Values estimated by a neural network for possibly hypothetical materials:

Calculations on Mg2Au on ZnO(0001) with ML-r2SCAN with HSE06 band edges (remark: this method failed a lab check) yield an n-type Schottky barrier of -0.51 eV.
Calculations on 4H-SiC(0001) covered by ReO3 with ML-r2SCAN with HSE06 band edges (remark: this method failed a lab check) yield an n-type Schottky barrier of 1.24 eV.
With ML-r2SCAN with HSE06 band edges, we obtain for CdTe(110) covered by YIn (remark: this method failed a lab check) an n-type Schottky barrier of -0.15 eV.
Calculations on GaAs(001) covered by SrSi with ML-r2SCAN with HSE06 band edges (remark: this method failed a lab check) yield an n-type Schottky barrier of 0.41 eV.
Calculations on AlAs(110) covered by HfAl3 with ML-r2SCAN with HSE06 band edges (remark: this method failed a lab check) yield an n-type Schottky barrier of 0.74 eV.
With ML-r2SCAN with HSE06 band edges, we obtain for AlGaSb2(001) covered by CoSn2 (remark: this method failed a lab check) an n-type Schottky barrier of 0.51 eV.
Calculations on PtSi on 6H-SiC(000-1) with ML-r2SCAN with HSE06 band edges (remark: this method failed a lab check) yield an n-type Schottky barrier of 1.24 eV.
Calculations on Si(001) covered by CrB2, with interfacial Sb with ML-r2SCAN with HSE06 band edges (remark: this method failed a lab check) yield an n-type Schottky barrier of 0.42 eV.
Calculations on SiGe(110) covered by Ta5Si3 with ML-r2SCAN with HSE06 band edges (remark: this method failed a lab check) yield an n-type Schottky barrier of 0.64 eV.
Calculations on 4H-SiC(0001) covered by TiCu2Al with ML-r2SCAN with HSE06 band edges (remark: this method failed a lab check) yield an n-type Schottky barrier of 1.24 eV.
With ML-r2SCAN with HSE06 band edges, we obtain for Y2C on InP(110) (remark: this method failed a lab check) an n-type Schottky barrier of 0.13 eV.
Calculations on Si(110) covered by PtIn2, with interfacial In with ML-r2SCAN with HSE06 band edges (remark: this method failed a lab check) yield an n-type Schottky barrier of 0.70 eV.
Calculations on c-BN(001) covered by VZn3 with ML-r2SCAN with HSE06 band edges (remark: this method failed a lab check) yield an n-type Schottky barrier of 3.24 eV.
With ML-r2SCAN with HSE06 band edges, we obtain for GaN(10-10) covered by Co2Si (remark: this method failed a lab check) an n-type Schottky barrier of 1.03 eV.
Calculations on Ge(110) covered by PdBi2 with ML-r2SCAN with HSE06 band edges (remark: this method failed a lab check) yield an n-type Schottky barrier of 0.63 eV.
With ML-r2SCAN with HSE06 band edges, we obtain for Ta2Si on GaP(110) (remark: this method failed a lab check) an n-type Schottky barrier of 1.10 eV.
With ML-r2SCAN with HSE06 band edges, we obtain for AlSb(001) covered by PdGe (remark: this method failed a lab check) an n-type Schottky barrier of 0.95 eV.
With ML-r2SCAN with HSE06 band edges, we obtain for ZnO(0001) covered by NbN (remark: this method failed a lab check) an n-type Schottky barrier of -0.31 eV.
With ML-r2SCAN with HSE06 band edges, we obtain for Si(111) covered by VIr, with interfacial Ge (remark: this method failed a lab check) an n-type Schottky barrier of 0.61 eV.
With ML-r2SCAN with HSE06 band edges, we obtain for Ti2Ga on Si(110) (remark: this method failed a lab check) an n-type Schottky barrier of 0.31 eV.
With ML-r2SCAN with HSE06 band edges, we obtain for YPt3 on ZnO(000-1) (remark: this method failed a lab check) an n-type Schottky barrier of 0.05 eV.
With ML-r2SCAN with HSE06 band edges, we obtain for GaSb(001) covered by YSn3 (remark: this method failed a lab check) an n-type Schottky barrier of 0.09 eV.
With ML-r2SCAN with HSE06 band edges, we obtain for AlGaN2(0001) covered by Ta2Co (remark: this method failed a lab check) an n-type Schottky barrier of 1.05 eV.
With ML-r2SCAN with HSE06 band edges, we obtain for Ta2AlC on O-terminated diamond(111) (remark: this method failed a lab check) an n-type Schottky barrier of 3.55 eV.
With ML-r2SCAN with HSE06 band edges, we obtain for GaAs(001) covered by Hf3Ge2 (remark: this method failed a lab check) an n-type Schottky barrier of 0.62 eV.
Calculations on ZrNi3 on AlGaN2(10-10) with ML-r2SCAN with HSE06 band edges (remark: this method failed a lab check) yield an n-type Schottky barrier of 1.94 eV.
With ML-r2SCAN with HSE06 band edges, we obtain for H-terminated diamond(111) covered by PdAs2 (remark: this method failed a lab check) an n-type Schottky barrier of 4.80 eV.
Calculations on Pd3P on 4H-SiC(000-1) with ML-r2SCAN with HSE06 band edges (remark: this method failed a lab check) yield an n-type Schottky barrier of 1.06 eV.
With ML-r2SCAN with HSE06 band edges, we obtain for AlGaN2(0001) covered by NbPtSi (remark: this method failed a lab check) an n-type Schottky barrier of 1.70 eV.
With ML-r2SCAN with HSE06 band edges, we obtain for GaP(001) covered by PdH (remark: this method failed a lab check) an n-type Schottky barrier of 1.26 eV.
Calculations on Zr3Au on Si(110), with segregated O with ML-r2SCAN with HSE06 band edges (remark: this method failed a lab check) yield an n-type Schottky barrier of 0.34 eV.
With ML-r2SCAN with HSE06 band edges, we obtain for CdTe(001) covered by ErZn12 (remark: this method failed a lab check; 4f levels left out) an n-type Schottky barrier of 0.25 eV.